Calculated results with some random noise added

When nitrogen in place of one oxygen atom paired with tantalum replacing a hafnium atom in HfO2 (Pca21) is calculated with approximate HSE06 (remark: some electrons of N_O–Ta_Hf(-3) may be the host's own; some electrons of N_O–Ta_Hf(-4) may be the host's own), the transition level for -3/-4 relative to the VBM is 5.41 eV.
We ran approximate HSE06 on a nearest-neighbor pair of a Ge vacancy and Sb on the Ge site in germanium and found that its (0/-1) level measured from the valence band maximum is 0.08 eV.
We ran approximate HSE06 on a F_i interstitial beside Be substituting for Ga in wurtzite GaN (P63mc) (remark: Be_Ga–F_i(+1) can rearrange into a lower defect; Be_Ga–F_i can rearrange into a lower defect) and found that its ε(+1/0) − E_V is 0.21 eV.
We ran approximate HSE06 on iron on the gallium site next to nitrogen in place of one oxygen atom in β-Ga2O3 and found that its +1/0 level relative to the VBM is 1.21 eV.
When substitutional Cl on the S sublattice next to a vacant W site in bulk 2H-WS2 is calculated with approximate HSE06, the 0/-1 charge-state transition energy above the VBM is 0.66 eV.
When a nearest-neighbor pair of substitutional Y on the Zr sublattice and a Si_Zr substitution in monoclinic ZrO2 (P21/c) is calculated with approximate HSE06 (remark: some electrons of Si_Zr–Y_Zr(-3) may be the host's own; some electrons of Si_Zr(-2) may be the host's own), the binding energy at E_F = the conduction band's bottom is -0.43 eV.
When O on the C site beside B in place of one C atom in 4H-SiC is calculated with approximate HSE06, the energy gain upon B_C(-1) + O_C(0) → B_C–O_C(-1) is 0.68 eV.
We ran approximate r2SCAN on As atom at an interstitial site, q = +3 in HfSiO4 (zircon-type) and found that its migration enthalpy (in all three dimensions) is 1 eV.
When C on Al's site next to Hf on Al's site in alpha-Al2O3 (R-3c) is calculated with approximate HSE06, the complex binding energy, C_Al(+1) + Hf_Al(+1) → C_Al–Hf_Al(+2) is 1.26 eV.
When the Hf_In-W_In pair in InGaZnO4 (P2/m) (an ordered alloy) is calculated with approximate HSE06 (remark: Hf_In–W_In(+4) may not be converged), the +4/+3 transition level relative to the CBM (downward) is 0.67 eV.
When a complex of substitutional In on the Zn sublattice and Sn at a Zn site in wurtzite ZnO is calculated with approximate HSE06, the pair binding energy (In_Zn(+1) + Sn_Zn(+1) + e⁻ → In_Zn–Sn_Zn(+1)) is -0.02 eV.
When Hf on Si's site next to P on Si's site in β-Si3N4 is calculated with approximate HSE06 (remark: some electrons of Hf_Si–P_Si(-5) may be the host's own; Hf_Si–P_Si(-5) may not be converged; some electrons of Hf_Si(-2) may be the host's own; some electrons of P_Si(-3) may be the host's own), the pair binding energy (Hf_Si(-2) + P_Si(-3) → Hf_Si–P_Si(-5)) is 0.6 eV.
We ran approximate HSE06 on Be on Ga's site next to Si on Ga's site in In0.5Ga0.5As, with In and Ga in alternate (001) planes (the real alloy is mostly random) (remark: Be_Ga–Si_Ga(0) can rearrange into a lower defect) and found that its complex binding energy with E_F at the valence band's top is -0.09 eV.
When C on P's site next to interstitial H in zinc-blende InP (F-43m) is calculated with approximate HSE06, the pair binding energy for a Fermi level at the conduction band's bottom is 1.77 eV.
We ran approximate HSE06 on a nearest-neighbor pair of an O_i interstitial and aluminum on the silicon site in silicon and found that its binding energy (positive if they attract) (Al_Si(-1) + O_i(0) → Al_Si–O_i(-1)) is -0.1 eV.
We ran approximate HSE06 on Be on B's site next to a vacancy of N in h-BN (P63/mmc) and found that its position of the +2/0 level above the VBM is 0.54 eV.
When vacancy-mediated S diffusion in SrTiO3 (I4/mcm) (tetragonal, on O's site, paired with a vacancy of O, charge +2) is calculated with approximate r2SCAN, the rate-limiting migration barrier (in all three dimensions) is 0.66 eV.
When N on O's site in orthorhombic Si2N2O is calculated with approximate HSE06, the transition level above valence band (+1/0) is 0.04 eV.
We ran approximate HSE06 on Ga on As's site next to N on As's site in zinc-blende GaAs and found that its defect-pair binding energy for Ga_As(+1) + N_As(0) → Ga_As–N_As(+1) is 0.01 eV.
We ran approximate HSE06 on a complex of Cl in place of one Se atom and In on the Zn site in zinc-blende ZnSe (F-43m) and found that its binding energy of the complex formed via Cl_Se(+1) + In_Zn(+1) + 2 e⁻ → Cl_Se–In_Zn(0) is 1.16 eV.
We ran approximate r2SCAN on the Mn_Co–V_Co complex in Co (P63/mmc) (hcp) and found that its migration barrier (in all three dimensions) is 0.89 eV.
We ran approximate r2SCAN on the interstitial Na atom, q = +1 in HfZrO4 (ordered ferroelectric) and found that its diffusion barrier (along [1 0 0]) is 2.17 eV.
We ran approximate HSE06 on an extra, interstitial H atom beside Mg replacing an Al atom in wurtzite AlN and found that its stabilization energy of the pair in Mg_Al(-1) + H_i(+1) → Mg_Al–H_i(0) is 1.15 eV.
We ran approximate HSE06 on the As_Te-As_Te complex in zinc-blende CdTe (F-43m) (remark: the host may rearrange around As_Te(+1)) and found that its charge-conserving binding energy for As_Te(+1) + As_Te(+1) → As_Te–As_Te(+2) is 0.72 eV.
We ran approximate HSE06 on Al on Mg's site next to Al on Mg's site in periclase (MgO) and found that its binding energy, neutral complex from neutral partners is -0.29 eV.
We ran approximate r²SCAN on vanadium interstitial migration in bixbyite indium sesquioxide (#206) (+3 charge state, unpaired electrons: 2) and found that its migration barrier (in all three dimensions) is 1.14 eV.
When O at a site normally held by C in the first coordination shell of As substituting for C in cubic diamond (C) is calculated with approximate HSE06 (remark: As_C–O_C(-1) is lower with its parts further apart), the binding energy (Fermi level at the conduction band's bottom) is 5.32 eV.
When C on As's site next to interstitial H in zinc-blende BAs is calculated with approximate HSE06, the binding energy for E_F pinned at the valence band's top is 1.85 eV.
We ran approximate HSE06 on the La_Ca substitutional defect as a nearest neighbour of Y substituting for Ca in fluorite CaF2 (remark: the host may rearrange around La_Ca–Y_Ca(0); the host may rearrange around La_Ca(-1)) and found that its binding energy associated with La_Ca(-1) + Y_Ca(+1) → La_Ca–Y_Ca(0) is 0.94 eV.